Estimated by a model fitted to DFT

We ran ML-estimated r2SCAN+rVV10 on cubic Rh$_{2}$P(110) covered by orthorhombic Pd$_{3}$B(001) and found that its interfacial work of separation is 3.11 J m-2. When tetragonal Y$_{2}$BiO$_{2}$(101) covered by cubic Cu(111) is calculated with ML-estimated r2SCAN+rVV10, the interfacial work of separation is 1.38 J m-2. When Fm-3m Cs2ZrCl6(111) on P-62m CaAgAs(10-10) is calculated with ML-estimated r2SCAN+rVV10, the interfacial work of separation is 0.44 J m-2. We ran ML-estimated r2SCAN+rVV10 on tetragonal Ba$_{2}$ZnN$_{2}$(101) covered by orthorhombic YGe(001) (remark: this method failed a lab check: work of separation) and found that its interfacial work of separation is 1.05 J m-2. We ran ML-estimated r2SCAN+rVV10 on a film of Bi(0001) on Nb$_{2}$O$_{5}$(110) (remark: this method failed a lab check: a work of adhesion's change between two substrates) and found that its interfacial work of separation is 0.4 J m-2. When cubic C(110) covered by cubic YbIn(111) is calculated with ML-estimated r2SCAN+rVV10 (remark: this method failed a lab check: work of separation), the interfacial work of separation is 2.75 J m-2. When tetragonal RuO$_{2}$(101) covered by cubic TmAu(100) is calculated with ML-estimated r2SCAN+rVV10, the interfacial work of separation is 4.59 J m-2. When P63/mmc ScTe(10-10) on I4/mcm CuAl2(110) is calculated with ML-estimated r2SCAN+rVV10, the interfacial work of separation is 0.72 J m-2. We ran ML-estimated r2SCAN+rVV10 on cubic InAs(110) covered by cubic BaZrO$_{3}$(110) and found that its interfacial work of separation is 1.1 J m-2. We ran ML-estimated r2SCAN+rVV10 on orthorhombic Pd$_{3}$B(001) covered by cubic Nb(100) and found that its interfacial work of separation is 4.07 J m-2. We ran ML-estimated r2SCAN+rVV10 on cubic ErSb(100) covered by orthorhombic HfGe$_{2}$(010) and found that its interfacial work of separation is 1.57 J m-2. When trigonal Ta$_{2}$C(0001) covered by cubic Fe(111) is calculated with ML-estimated r2SCAN+rVV10, the interfacial work of separation is 4.58 J m-2.